Estimated by a model fitted to DFT

[surrogate r2SCAN+rVV10] Fm-3m PbTe(100) on Fm-3m CeO2(111): work of separation = 0.57 J/m^2
[surrogate r2SCAN+rVV10] Fm-3m ThN(100) on Ima2 Ca2Ga2O5(110) (remark: this method failed a lab check: work of separation): work of separation = 1.88 J/m^2
[surrogate r2SCAN+rVV10] P4/nmm ZrS(001) on P4/mmm MnAl(001): work of separation = 1.63 J/m^2
[surrogate r2SCAN+rVV10] film of orthorhombic TiSi (210) on cubic MgAu (100): work of separation = 2.08 J/m^2
[surrogate r2SCAN+rVV10] film of orthorhombic RuP2 (010) on orthorhombic CsCuO (110): work of separation = 0.48 J/m^2
[surrogate r2SCAN+rVV10] film of tetragonal Mo5Ge3 (101) on rhombohedral ZnSnF6 (01-12) (remark: this method failed a lab check: work of separation): work of separation = 1.09 J/m^2
[surrogate r2SCAN+rVV10] film of hexagonal VB2 (10-11) on hexagonal NbB2 (10-11): work of separation = 2.57 J/m^2
[surrogate r2SCAN+rVV10] film of cubic TaC (100) on orthorhombic Ti3B4 (001): work of separation = 4.89 J/m^2
[surrogate r2SCAN+rVV10] film of cubic YSe (100) on tetragonal Bi2O2Se (103) (remark: this method failed a lab check: work of separation): work of separation = 1.61 J/m^2
[surrogate r2SCAN+rVV10] P42/mnm MgF2(110) on Pbca PdS2(001): work of separation = 0.24 J/m^2
[surrogate r2SCAN+rVV10] film of hexagonal Ti (10-10) on monoclinic TaSb2 (10-1): work of separation = 3.07 J/m^2
[surrogate r2SCAN+rVV10] Fm-3m PtIn2(111) on Pm-3m PdCu3(111): work of separation = 2.24 J/m^2